# ML estimates for materials that may not exist

YAs (P6_3mc, No. 186), Y_As + As_Y antisite pair, charge: 0
functional: ML-r2SCAN
energy cost of swapping two nearby atoms: 7.6 eV

Zr4GeSi3 (P2_1/m, No. 11), Ge_Si + Si_Ge antisite pair, charge: 0
functional: ML-r2SCAN
energy cost of swapping two nearby atoms: 0.1 eV

Ba2Sr4Cu5Sn2Ir (C2/c, No. 15), Cu_Sn + Sn_Cu antisite pair, charge: 0
functional: ML-r2SCAN
energy cost of swapping two nearby atoms: 0.9 eV

GeSnTe3 (P-31m, No. 162), Ge_Sn + Sn_Ge antisite pair, charge: 0
functional: ML-r²SCAN+rVV10
energy cost of swapping two nearby atoms: 0.6 eV